formula; space group; system; functional; remark; result
Hg0.125Zn0.75Mg0.125S/Al0.25Ga0.75As0.4375P0.5625 interface grown on InP(001); -; -; ML-HSE06+SOC; this method failed a lab check; E_v(Hg0.125Zn0.75Mg0.125S) - E_v(Al0.25Ga0.75As0.4375P0.5625) -0.99 eV
cobalt(II) oxide (CoO); P42/mmc; (100) slab; ML-r2SCAN; -; surface energy per unit area 0.83 J/m^2
ordered AgInSe1.5S0.5; C2; O interstitial defect (O_{i}); an ML model of the study of a defect (r2SCAN+rVV10, against HSE06's band edges); further charges may be stable; defect formation energy (DFE) with E_F at the center of the band gap, under defect-favoring growth conditions 1.78 eV
gallium oxide (Ga2O3); C2/m; Cr-for-Ga substitution (CrGa); ML-r2SCAN with HSE06 band edges; further charges may be stable; (+1/0) donor level above the valence band 1.69 eV
TiZrGe; I4/mmm; -; ML-r2SCAN; -; bulk elastic modulus 127 GPa
GeNiPt6; P4/mmm; -; ML-r2SCAN; -; ħω_p 3.85 eV
In6S7(101) [P21/m]/Cu2O(110) [Pn-3m] interface; -; -; ML-r2SCAN+rVV10 with HSE06 band edges; -; E_v(In6S7) - E_v(Cu2O) 0.29 eV
Zr3Cu4Si2 on AlGaSb2(001); -; -; ML-r2SCAN with HSE06 band edges; this method failed a lab check; electron barrier height 0.48 eV
ordered Sn0.25Ge0.75O2; Immm; Al-for-Sn substitution (AlSn), defect formation energy minimized over growth conditions; ML-r2SCAN with HSE06 band edges; further charges may be stable; midgap formation energy 0.23 eV
Sr2PtO4; Cmce; (001) slab; ML-r2SCAN; -; ionisation energy 4.24 eV
fcc aluminum; -; Hf at infinite dilution; ML-r2SCAN; -; dissolution energy from the elemental solute -1.09 eV
CrCoB8; P2/m; (20-1) slab; ML-r2SCAN; -; E_vac − E_F 5.16 eV
largely disordered LaSr in contact with a-SiO2; -; -; ML-r2SCAN; "a learned potential made the glass; this method failed a lab check"; effective work function of the metal on the dielectric 2.90 eV
Fm-3m KCl(100) on Fddd Ag2SO4(001); -; -; ML-r2SCAN+rVV10; this method failed a lab check; work of separation (WoS) 0.48 J/m^2
HfB12(110) [Fm-3m] deposited on CdSe(110) [F-43m]; -; -; ML-r2SCAN+rVV10; this method failed a lab check; work of separation (WoS) 1.34 J/m^2
MgZnGe; P4/nmm; (102) slab; ML-r2SCAN; -; surface energy per unit area 0.69 J/m^2
Sb5AuNi4; P4/mmm; -; ML-r2SCAN; -; ħω_p 5.53 eV
amorphous Ti40Hf37La23 oxide; -; -; ML-r2SCAN+rVV10; a learned potential made the glass; tensile modulus 116 GPa
TlAuI3; C2/m; -; ML-r2SCAN+rVV10; -; hole mass 0.54 m_e
La2Mg2Ti2WO12; Cm; -; ML-r2SCAN; without LO-TO splitting; maximum zone-center phonon frequency (no LO-TO splitting) 864 cm-1
ordered LiMg0.5Cd0.5AlP2; I-4; -; ML-r2SCAN; -; static dielectric constant ε_0 11.4
SrMo2O2(P2O7)2; P21/c; -; ML-r2SCAN+U; without LO-TO splitting; maximum zone-center phonon frequency (no LO-TO splitting) 1254 cm-1
Mg2SnGeAs2P2; I-4; -; ML-r2SCAN; -; static dielectric constant ε_0 11.4
MoSeS; P-6m2; Re on Mo's site; ML-r2SCAN+rVV10 with HSE06 band edges; further charges may be stable; (0/−1) acceptor level above the valence band 1.19 eV
NbO-type rhenium mononitride; -; (100) slab; ML-r2SCAN; -; E_vac − E_F 4.59 eV
BeIn2S4; Fd-3m; -; ML-r2SCAN; -; direction-averaged coefficient of linear thermal expansion (CLTE) at 300 K 10.0 ppm/°C
KTlCr2O8; P-3; -; ML-r2SCAN; -; direction-averaged coefficient of linear thermal expansion (CLTE) at 300 K 19.9 ppm/°C
Sc2S3; C2/m; Ru on Sc's site, in the growth that favours it most; ML-r2SCAN with HSE06 band edges; further charges may be stable; midgap formation energy 0.86 eV
C12H2AgCl2Co4; P2/c; -; ML-r2SCAN+rVV10; -; bulk elastic modulus 69 GPa
LaAlxSc1−xO3 (x = 0.75)/AgTaxSb1−xO3 (x = 0.5) interface grown on BaHf0.25Ti0.75O3(001); -; -; an ML model of a dielectric-dependent hybrid+SOC; this method failed a lab check; E_v(LaAl0.75Sc0.25O3) - E_v(AgTa0.5Sb0.5O3) -0.28 eV
silver diphosphide (AgP2); C2/c; P monovacancy (VP); ML-HSE06; further charges may be stable; (+1/0) donor level above the valence band 0.47 eV
Ti4AlC2; Cmcm; -; ML-PBEsol; -; room-temperature resistivity 28.5 μΩ·cm